Formula; Space group; Case; Method; Remark; (0/1+) charge transition level above the VBM [eV]
PbS (lead sulphide); Fm-3m; Gd atom occupying a Pb lattice site; ML-r2SCAN+rVV10 with HSE06 band edges; "further charges may be stable; 4f levels left out"; 0.8
CdZnS2; P-4m2; In on Cd's site; ML-HSE06; further charges may be stable; 2.5
Ca2GeO4 (dicalcium germanate); P21/c; Ge vacancy; ML-r2SCAN with HSE06 band edges; further charges may be stable; 2.1
Pb2ZrTiO6; P4mm; W on Zr's site; ML-r2SCAN with HSE06 band edges; further charges may be stable; 2.9
K3PO3S; P21/m; interstitial S; ML-r2SCAN with HSE06 band edges; further charges may be stable; 0.8
Sr6CaZrB6O18; R-3; I atom occupying an O lattice site; ML-HSE06; further charges may be stable; 4.4
Sr2GeO4 (strontium orthogermanate); Pna21; O self-interstitial; ML-r2SCAN with HSE06 band edges; further charges may be stable; 1.1
Ca(N3)2 (calcium diazide); Fddd; N vacancy; ML-DD-RSH-CAM; further charges may be stable; 4.8
MgBa2As2; Cmc21; O atom occupying an As lattice site; ML-r2SCAN+rVV10 with HSE06 band edges; further charges may be stable; 1.3
TbErAg2Se4; Cmm2; Zr on Tb's site; ML-HSE06; "further charges may be stable; 4f levels left out"; 1.2
BaGdCuO5B; P4bm; O vacancy; ML-HSE06; further charges may be stable; 1.9
Be7CaO8; P3m1; O self-interstitial; ML-HSE06; further charges may be stable; 0.7
Ag2PbGeS4; Ama2; Sn on Pb's site; ML-HSE06; further charges may be stable; 0.4
CaSr2O3; P-3m1; Eu atom occupying a Ca lattice site; ML-HSE06; further charges may be stable; 3.2
Al2Ag2SeTe3; C2; Se on the Al site; ML-HSE06; further charges may be stable; 0.4
NaB(OH)4 (sodium tetrahydroxoborate); P212121; O vacancy; ML-HSE06; further charges may be stable; 3.1